| crystal | method | free energy change per solute atom on segregation from the bulk to grain boundaries [eV] |
|---|---|---|
| lead in ruthenium at 500 K | ML-r²SCAN | -1.02 |
| iridium in aluminum at 650 K | ML-r²SCAN | -0.63 |
| Ru in Al at 850 K | ML-r²SCAN | -0.47 |
| selenium in aluminum at 850 K | ML-r²SCAN | -0.87 |
| Ta in W at 800 K | ML-r²SCAN | -0.20 |
| Sn in Ti at 750 K | ML-r²SCAN | -0.23 |
| Ba in Pd at 550 K | ML-r²SCAN | -1.45 |
| Mg in Ru at 750 K | ML-r²SCAN | -0.57 |
| zirconium in titanium at 400 K | ML-r²SCAN | -0.17 |
| Hf in Cu at 450 K | ML-r²SCAN | -0.87 |
| tin in silver at 450 K | ML-r²SCAN | -0.16 |
| bromine in copper at 800 K | ML-r²SCAN | -1.10 |
| bromine in copper at 900 K | ML-r²SCAN | -1.09 |
| molybdenum in ruthenium at 700 K | ML-r²SCAN | -0.15 |
| potassium in ruthenium at 900 K | ML-r²SCAN | -1.68 |
| Ba in Cu at 700 K | ML-r²SCAN | -2.29 |